Output of a DFT surrogate for possibly hypothetical materials (not simulated directly)

Q: What does ML-r²SCAN give for Sr2HfPd3Cu4 [P-4m2]?
A: The absorption of a small sphere in water (700 to 1350 nm) is 6.51 μm²/μm³.

Q: What does ML-r²SCAN give for ReRu₃ [No. 194]?
A: The density is 14.8 g/cm³.

Task: estimate the ML-r²SCAN result for Ga3F8 [C2/m].
Answer: cohesive energy 4.12 eV/atom

Task: estimate the ML-r²SCAN result for Co₄B₃ [No. 62].
Answer: vibrational free energy (50 K) 67.8 meV/atom

Task: estimate the ML-r2SCAN+rVV10 result for the Si₂CN₄ (100)/tin telluride (100) interface, lattice match 4.
Answer: shortest distance across 2.21 Å

Task: estimate the ML-r²SCAN result for lanthanum oxynitrate (LaO(NO₃)) [No. 38].
Answer: hole mass (along c) 4.1 m_e

Q: What does ML-r2SCAN+rVV10 shifted to the HSE06 gap give for C12H14Ir2Pd2 [P-1]?
A: The birefringence at long wavelengths is 0.36.

Task: estimate the ML-r2SCAN+rVV10 result for CsDyS2 [R-3m] (remark: 4f levels left out).
Answer: gap slope with pressure -45 meV/GPa

Task: estimate the ML-r²SCAN result for Er₄GaCo₅Re₆B₁₄ [No. 115] (remark: 4f moments left out).
Answer: spin polarisation at Fermi level -8 %

Task: estimate the ML-r2SCAN with HSE06 band edges result for the vanadium dihydride–SiGe (110) interface (remark: this method failed a lab check).
Answer: hole barrier 0.44 eV

Task: estimate the ML-r²SCAN result for Ti₆Mn₁₀Si₃Ge [No. 223].
Answer: magnetisation 0.647 T

Task: estimate the ML-r²SCAN result for CsClO4 [P4/n].
Answer: cohesive energy 2.95 eV/atom

Task: estimate the ML-r²SCAN result for SrRu₂Sb₃ [No. 187].
Answer: interband ε2 (3 eV) 10.7

Task: estimate the ML-r2SCAN+U result for K₆Mn₂V₄Se₁₅ [No. 13].
Answer: distance to the next conduction band of its spin 0.00 eV

Task: estimate the ML-HSE06 result for C₈H₄N₂S₂ [No. 14].
Answer: predicted least direct gap 3.64 eV

Task: estimate the ML-r2SCAN+U+rVV10 and HSE06 result for Mn3VSe4 [P-43m].
Answer: largest shear thickness coupling k2 1.7 %

Task: estimate the ML-r²SCAN result for HfPdIr₂ [No. 62].
Answer: resistivity times mean free path along best axis 11.8 ×10⁻¹⁶ Ω m²

Q: What does ML-r²SCAN give for YMgTl [No. 194]?
A: The sunlight absorbed by an opaque piece is 44.3 %.

Q: What does ML-r2SCAN with HSE06 band edges give for TiSi2 on AlGaN2(10-10) (remark: this method failed a lab check)?
A: The hole barrier is 2.77 eV.

Q: What does ML-r²SCAN give for Pd4CuAl3 [P4/mmm]?
A: The interband ε2 (3 eV) is 6.46.

Task: estimate the ML-r²SCAN result for La₂BeAlInHgS₈ [No. 1].
Answer: predicted least direct gap 2.29 eV

Task: estimate the ML-r²SCAN result for Pd₂IF₃ [No. 20].
Answer: strongest infrared line's intensity 315 km/mol

Task: estimate the ML-r2SCAN shifted to the HSE06 gap result for RbKCd2F6 [P-1].
Answer: efficiency of an ideal solar cell 0.5 μm thick by direct absorption 0.0 %

Task: estimate the ML-r²SCAN result for Sc₂Ru₂Ga [No. 174].
Answer: least unscreened plasma energy over polarisations 2.26 eV

Task: estimate the ML-r²SCAN result for TiVSi₄ [No. 3].
Answer: rms Fermi velocity 3.19 ×10⁵ m/s

Q: What does ML-r2SCAN+rVV10 with HSE06 band edges give for the Bi₁₂GeO₂₀ (110)/cubic zinc sulfide (100) heterojunction, lattice match 2?
A: The conduction offset (film less substrate) is -0.79 eV.

Task: estimate the ML-r²SCAN result for Ta₉CN₄ [No. 148].
Answer: elastic constant (C44) 150.1 GPa

Task: estimate the ML-r2SCAN+rVV10 result for the tantalum (110)/calcium telluride (100) interface.
Answer: interface dipole 2.20 eV

Q: What does ML-HSE06 give for substitutional Pb on the Bi site in mullite-type Bi₂Al₄O₉ (remark: further charges may be stable)?
A: The transition level below conduction band (+1/0) is 3.42 eV.

Q: What does ML-r²SCAN give for Sc₆US₈ [No. 225]?
A: The states at Fermi level with spin-orbit coupling is 0.430 per eV per atom.

Task: estimate the ML-r²SCAN result for BaPd(SO₄)₂ [No. 4].
Answer: vibrational free energy (600 K) -33 meV/atom

Task: estimate the ML-r2SCAN+rVV10 result for Pt2Cu2ThSe5 [C2/c].
Answer: Debye temperature 212 K